ML estimates for possibly hypothetical materials (not simulated directly).

Compound	Space group	System	Functional	Remark	Result
trigonal LaRhSbO₆	P312, no. 149	-	ML-PBEsol+U	-	largest shear d 7.7 pC/N
trigonal Sn₃Cu₂Zn₂P₄	P3̄m1, no. 164	-	ML-DFT-r2SCAN	-	interband ε2 (1.5 eV) 15.8
tetragonal BaY₂MnS₅	I4/mcm, no. 140	-	ML-DFT-r2SCAN	-	vibrational free energy (50 K) 31.9 meV/atom
tetragonal Cs₂KYH₆	P4/mmm, no. 123	-	ML-r2SCAN shifted to the HSE06 gap	-	refractive index at 589 nm (along c) 1.78
rhombohedral Ni₃IrMg₄	R3̄m, no. 166	-	ML-DFT-r2SCAN	-	interband ε2 (2 eV) 14.2
tetragonal Rh₂ZnCo₂	I4/mmm, no. 139	-	ML-DFT-r2SCAN	-	interband ε2 (2 eV) 26.2
CaYNi2	R3m	-	ML-r2SCAN+rVV10	-	interband ε2 (5 eV) 3.51
tetragonal Tb₂Zr₂O₅S₂	I4/mmm, no. 139	-	ML-r2SCAN shifted to the HSE06 gap	4f levels left out	estimated onset above band gap 0.830 eV
orthorhombic LiErZnPo₃	Cmcm, no. 63	at 300 K	ML-r2SCAN+rVV10	-	lattice thermal conductivity (c) 1.22 W/(m K)
tetragonal Co₄Pt	I4/m, no. 87	-	ML-DFT-r2SCAN	-	Curie Weiss temperature 1547 K
monoclinic YScSe₃	C2/m, no. 12	N on the Se site (N_Se)	ML-r2SCAN+rVV10 with HSE06 band edges	further charges may be stable	transition level below conduction band (0/-1) 1.36 eV
triclinic Li₂W₂O₇ (lithium ditungstate)	P1̄, no. 2	Cl on the O site (Cl_O), in the growth that favours it most	ML-r2SCAN with HSE06 band edges	further charges may be stable	formation energy with Fermi level at valence band top (charge +1) -1.99 eV
Nb3Al2Cd6Fe5O24	R3	-	ML-r2SCAN+U shifted to the HSE06 gap	-	estimated onset above band gap 0.169 eV
Sr2LaAsO6	C2/m	-	ML-DFT-r2SCAN	-	Debye temperature of the mean phonon frequency 595 K
triclinic C₁₅H₁₈FeLiN	P1̄, no. 2	-	ML-r2SCAN+rVV10 shifted to the HSE06 gap	-	direct absorption at 589 nm 0.0 per μm
monoclinic HfMn₂Cu₉Si₃C₃	P2/m, no. 10	-	ML-DFT-r2SCAN	-	cohesive energy 4.82 eV/atom